Machine-learning estimates, not calculations

Formula	Space group	System	Method	Remark	Result
bixbyite In2O3	-	fluorine–phosphorus complex (F_O–P_In)	estimated HSE06 hybrid DFT	-	complex binding energy ((F_O-P_In)^{+} from F_O^{+} + P_In^{0}, energy released on pairing) 0.63 eV
C	Fd-3m, #227	arsenic substitutional neighboring a vanadium substitutional	ML-estimated HSE06 hybrid DFT	-	complex binding energy ((As_C-vanadium_C)^{0} from As_C^{+} + vanadium_C^{-}, energy released on pairing) 1.39 eV
CuAu-type As2GaIn	-	lanthanum–zirconium complex (La_Ga–Zr_In), chemically ordered alloy	surrogate HSE06 hybrid DFT	-	complex binding energy ((La_Ga-Zr_In)^{+} from La_Ga^{0} + Zr_In^{+}, energy released on pairing) 0.07 eV
rhombohedral AlLaO3	R-3c, #167	arsenic–rhenium complex (As_La–Re_La)	surrogate HSE06 hybrid DFT	-	complex binding energy ((As_La-Re_La)^{4-} from As_La^{3-} + Re_La^{-}, energy released on pairing) 0.89 eV
α-quartz O2Si	-	zinc–lithium complex (Zn_Si–Li_i)	ML-estimated HSE06 hybrid DFT	shallow levels aren't counted	(0/+) defect level above the top of the valence band 0.68 eV
InP	-	beryllium–carbon complex (Be_In–C_i)	surrogate HSE06 hybrid DFT	shallow levels aren't counted	(-/0) defect level above the top of the valence band 1.16 eV
AsGa	-	hafnium–nitrogen complex (Hf_Ga–N_As)	surrogate HSE06 hybrid DFT	-	complex binding energy (Fermi energy at the valence band edge, energy released on pairing) 0.26 eV
ZrSiO4	I41/amd	Be on Si's site next to a vacancy of Si	estimated HSE06 hybrid DFT	-	complex binding energy (Fermi energy at the valence band edge, energy released on pairing) 1.37 eV
monoclinic ZrO2	P21/c	C on O's site next to Li on Zr's site	ML-HSE06 hybrid DFT	-	complex binding energy ((C_O-Li_Zr)^{3-} from C_O^{0} + Li_Zr^{3-}, energy released on pairing) 0.52 eV
cubic Sc2O3	Ia-3	interstitial H next to interstitial N	estimated HSE06 hybrid DFT	shallow levels aren't counted	(0/2+) defect level above the top of the valence band 2.08 eV
4H-SiC	P63mc	Si on C's site next to interstitial Cl	ML-predicted HSE06 hybrid DFT	-	complex binding energy (neutral defects, energy released on pairing) 0.62 eV
HfO4Zr	Pc, #7	potassium–zinc complex (K_Zr–Zn_Zr), chemically ordered alloy	ML-HSE06 hybrid DFT	-	complex binding energy (neutral defects, energy released on pairing) 1.61 eV
β-Ga2O3	C2/m	Fe on Ga's site next to Te on O's site	ML-estimated HSE06 hybrid DFT	-	complex binding energy (Fermi level at the host's own trapped hole's level, energy released on pairing) 0.45 eV
α-Al2O3	-	nitrogen–phosphorus complex (N_O–P_Al)	estimated HSE06 hybrid DFT	-	complex binding energy ((N_O-P_Al)^{5+} from N_O^{3+} + P_Al^{2+}, energy released on pairing) -1.45 eV
GaP	F-43m	Pd migration by the interstitial mechanism, zinc-blende, charge 0	ML-predicted r2SCAN meta-GGA	-	migration barrier 0.45 eV
tetragonal OSn	P4/nmm, #129	migration of the vanadium interstitial, 5+ charge state	estimated HSE06 hybrid DFT	-	migration barrier 1.2 eV
wurtzite BeO	P6_3mc, #186	migration of the gallium interstitial, 1+ charge state	estimated HSE06 hybrid DFT	-	migration barrier 0.86 eV
2H-MoS2	P6_3/mmc, #194	scandium–zirconium complex (Sc_Mo–Zr_Mo)	ML-predicted HSE06 hybrid DFT	-	complex binding energy ((Sc_Mo-Zr_Mo)^{4-} from Sc_Mo^{2-} + Zr_Mo^{2-}, energy released on pairing) -1.58 eV
baddeleyite-type HfO2	-	sulfur–iron complex (S_O–Fe_i)	ML-HSE06 hybrid DFT	shallow levels aren't counted	(4+/5+) defect level above the top of the valence band 1.29 eV
rutile SnO2	P42/mnm	S on O's site next to a vacancy of Sn	ML-predicted HSE06 hybrid DFT	-	complex binding energy ((S_O-V_Sn)^{2+} from S_O^{2+} + V_Sn^{0}, energy released on pairing) 6.29 eV
zinc-blende GeSi	F-43m, #216	calcium–phosphorus complex (Ca_Ge–P_Ge), chemically ordered alloy	ML-predicted HSE06 hybrid DFT	shallow levels aren't counted	(-/0) defect level above the top of the valence band 0.34 eV
OZn	-	silver–titanium complex (Ag_Zn–Ti_Zn)	ML-estimated HSE06 hybrid DFT	shallow levels aren't counted	(+/2+) defect level above the top of the valence band 0.32 eV
AlAs	-	migration of the fluorine interstitial, 1+ charge state	ML-HSE06 hybrid DFT	-	migration barrier 1.84 eV
AlN	-	substitutional zinc on the aluminum site neighboring a vanadium interstitial	ML-estimated HSE06 hybrid DFT	-	complex binding energy (Fermi energy at the conduction band edge, energy released on pairing) 0.24 eV